Calculated results with some random noise added

Formula	Space group	Case	Functional	Remark	Result
wurtzite gallium mononitride	P63mc	C-As pair (C_Ga–As_N)	approximate HSE06	As_N–C_Ga(+1) can rearrange into a lower defect; As_N–C_Ga can rearrange into a lower defect	transition level ε(+3/+1) measured from the VBM 0.54 eV
β-gallium sesquioxide	C2/m	Sn-Li pair (Sn_Ga–Li_Ga)	approximate HSE06	-	transition level ε(0/−1) measured from the VBM 1.41 eV
HfZrO4	Pc	F on O's site next to Mg on Hf's site, an ordered alloy	approximate HSE06	the host may rearrange around F_O–Mg_Hf(+1)	transition level ε(+1/−1) measured from the VBM 1.15 eV
corundum (aluminum(III) oxide)	-	Si-Ca pair (Si_Al–Ca_Al)	approximate HSE06	-	transition level ε(0/−2) measured from the VBM 6.69 eV
HfO2	Pca21	Ti on Hf's site next to a vacancy of O	approximate HSE06	-	transition level ε(−1/−2) measured from the VBM 4.71 eV
wurtzite aluminium nitride	-	vacancy-Hf pair (V_N–Hf_Al)	approximate HSE06	-	transition level ε(+2/+1) measured from the VBM 3.34 eV
diamond cubic elemental silicon	Fd-3m	Li-vacancy pair (Li_i–V_Si)	approximate HSE06	the atom fills the vacancy	transition level ε(0/−1) measured from the VBM 0.49 eV
α-quartz germanium(IV) oxide	P3121	vacancy-Hf pair (V_Ge–Hf_Ge)	approximate HSE06	Hf_Ge–v_Ge(-2) can rearrange into a lower defect; Hf_Ge–v_Ge(-4) may not be converged	transition level ε(−2/−4) measured from the VBM 4.44 eV
cubic Y2O3	Ia-3	Al on Y's site next to N on O's site	approximate HSE06	-	transition level ε(+4/+3) measured from the VBM 1.13 eV